Machine-learning estimates for real and hypothetical materials (not simulated directly)

With ML-r2SCAN+rVV10, we obtain for Ca12As2P4Se3 (space group Fd-3m) (calculated at 300 K) an isotope-pure lattice thermal conductivity (LTC) of 2.90 W/(m K).

Calculations on InGa2Se4 (space group Cm) (temperature: 300) with ML-r2SCAN yield an average lattice thermal conductivity κ_L at 300 K without isotope scattering (Boltzmann transport equation, r2SCAN) of 1.06 W/(m K).

With ML-r2SCAN, we obtain for BiInPuO6 (space group P-31c) (calculated at 300 K) an isotope-pure lattice thermal conductivity (LTC) of 2.56 W/(m K).

Calculations on Li3Be3Sb2P (space group P4/nmm) with ML-r2SCAN yield an average lattice thermal conductivity κ_L at 300 K without isotope scattering (Boltzmann transport equation, r2SCAN) of 5.1 W/(m K).

With ML-r2SCAN+rVV10, we obtain for Bi3Sn2Si3P6 (space group I-43m) (temperature: 300) an average lattice thermal conductivity κ_L at 300 K without isotope scattering (Boltzmann transport equation, r2SCAN) of 2.03 W/(m K).

With ML-r2SCAN, we obtain for BeLa2In2O7 (space group P42/mnm) an average lattice thermal conductivity κ_L at 300 K without isotope scattering (Boltzmann transport equation, r2SCAN) of 3.5 W/(m K).

With ML-r2SCAN, we obtain for Cs3Ba11Ni2As4Se9 (space group P21/c) an average lattice thermal conductivity κ_L at 300 K without isotope scattering (Boltzmann transport equation, r2SCAN) of 0.74 W/(m K).

With ML-r2SCAN, we obtain for InFeO3 (space group R-3) (at 300 K) an isotope-pure lattice thermal conductivity (LTC) of 10.2 W/(m K).

Calculations on Ac3CdAlS7 (space group P63) (at 300 K) with ML-r2SCAN yield an isotope-pure lattice thermal conductivity (LTC) of 1.43 W/(m K).

Calculations on Li2Sr3Zn2P4 (space group P-3m1) (temperature: 300) with ML-r2SCAN+rVV10 yield an average lattice thermal conductivity κ_L at 300 K without isotope scattering (Boltzmann transport equation, r2SCAN) of 4.0 W/(m K).

With ML-r2SCAN, we obtain for SmThO3Cl (space group C2/m) an average lattice thermal conductivity κ_L at 300 K without isotope scattering (Boltzmann transport equation, r2SCAN) of 4.7 W/(m K).

Calculations on Sn3As4 (space group Pnma) (temperature: 300) with ML-r2SCAN yield an average lattice thermal conductivity κ_L at 300 K without isotope scattering (Boltzmann transport equation, r2SCAN) of 6.3 W/(m K).

With ML-r2SCAN, we obtain for NiAsS3 (space group C2/m) (calculated at 300 K) an isotope-pure lattice thermal conductivity (LTC) of 9.6 W/(m K).

With ML-r2SCAN+rVV10, we obtain for Cu2CoGeTe3S (space group Cm) (calculated at 300 K) an isotope-pure lattice thermal conductivity (LTC) of 5.9 W/(m K).

With ML-r2SCAN+U, we obtain for NiAs2O6 (space group C2/m) (calculated at 300 K) an isotope-pure lattice thermal conductivity (LTC) of 24.4 W/(m K).

With ML-r2SCAN, we obtain for aluminium trifluoride (space group Pnma) (temperature: 300) an average lattice thermal conductivity κ_L at 300 K without isotope scattering (Boltzmann transport equation, r2SCAN) of 14.2 W/(m K).

Calculations on NaLi2UPa2O10 (space group Fdd2) with ML-r2SCAN yield an average lattice thermal conductivity κ_L at 300 K without isotope scattering (Boltzmann transport equation, r2SCAN) of 2.02 W/(m K).

Calculations on ZrOSe (space group R3m) (calculated at 300 K) with ML-r2SCAN+rVV10 yield an isotope-pure lattice thermal conductivity (LTC) of 14.4 W/(m K).

With ML-r2SCAN, we obtain for KPrCuO3 (space group C2/m) (calculated at 300 K) an isotope-pure lattice thermal conductivity (LTC) of 4.7 W/(m K).

With ML-r2SCAN, we obtain for calcium monotelluride (space group Fm-3m) (temperature: 300) an average lattice thermal conductivity κ_L at 300 K without isotope scattering (Boltzmann transport equation, r2SCAN) of 12.2 W/(m K).

Calculations on Cs4Cd3Zn3Ge2Se12 (space group C2) with ML-r2SCAN yield an average lattice thermal conductivity κ_L at 300 K without isotope scattering (Boltzmann transport equation, r2SCAN) of 0.46 W/(m K).

Calculations on Li8SeO9 (space group Fm-3m) (calculated at 300 K) with ML-r2SCAN yield an isotope-pure lattice thermal conductivity (LTC) of 6.1 W/(m K).

With ML-r2SCAN, we obtain for LaScO2Te (space group Cmcm) an average lattice thermal conductivity κ_L at 300 K without isotope scattering (Boltzmann transport equation, r2SCAN) of 6.0 W/(m K).

Calculations on RbPdAlF6 (space group Pnma) (calculated at 300 K) with ML-r2SCAN yield an isotope-pure lattice thermal conductivity (LTC) of 1.06 W/(m K).

Calculations on Ba2S3 (space group P-1) (calculated at 300 K) with ML-r2SCAN+rVV10 yield an isotope-pure lattice thermal conductivity (LTC) of 1.13 W/(m K).

With ML-r2SCAN, we obtain for KSrYWO6 (space group F-43m) (calculated at 300 K) an isotope-pure lattice thermal conductivity (LTC) of 2.31 W/(m K).

Calculations on YBiO2Cl2 (space group P4mm) (temperature: 300) with ML-r2SCAN yield an average lattice thermal conductivity κ_L at 300 K without isotope scattering (Boltzmann transport equation, r2SCAN) of 4.1 W/(m K).

Calculations on SmBiSe3 (space group P-1) (at 300 K) with ML-r2SCAN+rVV10 yield an isotope-pure lattice thermal conductivity (LTC) of 1.06 W/(m K).

Calculations on Y3BiSe2S4 (space group P212121) (calculated at 300 K) with ML-r2SCAN yield an isotope-pure lattice thermal conductivity (LTC) of 1.34 W/(m K).

With ML-r2SCAN, we obtain for ThNb2O7 (space group C2/m) (calculated at 300 K) an isotope-pure lattice thermal conductivity (LTC) of 2.79 W/(m K).

Calculations on V2Ag2SnAs2O14 (space group P1) (calculated at 300 K) with ML-r2SCAN yield an isotope-pure lattice thermal conductivity (LTC) of 3.02 W/(m K).

With ML-r2SCAN, we obtain for Cu2MgAl2S5 (space group Cm) an average lattice thermal conductivity κ_L at 300 K without isotope scattering (Boltzmann transport equation, r2SCAN) of 6.8 W/(m K).